| Formula | Symmetry | System | Theory | Remark | Result |
|---|---|---|---|---|---|
| Al5C3N | P6_3/mmc | H interstitial (H_i) | an ML model of the study of a defect (r2SCAN, against HSE06's band edges, with one trapped carrier's self-interaction removed) | further charges may be stable | E_form (mid-gap Fermi level, growth conditions favoring the defect) 1.18 eV |
| a-SiO2 covered by crystalline ScAl | - | - | ML-r2SCAN | a learned potential made the glass; this method failed a lab check | gate electrode EWF 3.48 eV |
| FSb3Sr5 | I4/mcm | F interstitial migration, ion charge: -1, path: the easiest | ML-HSE06 on a learned potential's paths | - | migration barrier 0.60 eV |
| C13H15N3O2S | P-1 | - | ML-r2SCAN+rVV10 | - | valence-band hole effective mass 10.0 mₑ |
| NiNb on amorphous ZrO2 | - | - | ML-r2SCAN | a learned potential made the glass; this method failed a lab check | gate electrode EWF 4.01 eV |
| CaMg3O4 | P-62c | - | ML-r2SCANh | - | total (electronic + ionic) dielectric constant 10.8 |
| Al5La3S12 | Ia-3d | T = 300 K | ML-r2SCAN+rVV10 | - | isotopically pure lattice thermal conductivity 4.4 W m⁻¹ K⁻¹ |
| In3Te4I | C2 | - | ML-r2SCAN | - | r2SCAN electronic dielectric constant 7.61 |
| monolayer Bi2Se3 contacted by ZrC(100) | - | - | ML-r2SCAN+rVV10 with HSE06 band edges | this method failed a lab check | n-SBH -0.85 eV |
| AmFrO8S2 | P-1 | T = 300 K | ML-r2SCAN | - | isotopically pure lattice thermal conductivity 0.95 W m⁻¹ K⁻¹ |
| AgAl6Ba | C2/m | - | ML-r2SCAN | - | E_form -0.14 eV atom⁻¹ |
| β-Al1.25Ga0.75O3/β-Al0.75In0.25GaO3 on β-Al0.75Ga1.25O3(010) | - | - | an ML model of a dielectric-dependent hybrid with spin–orbit coupling | this method failed a lab check | VBO (β-Al1.25Ga0.75O3 relative to β-Al0.75In0.25GaO3) -0.11 eV |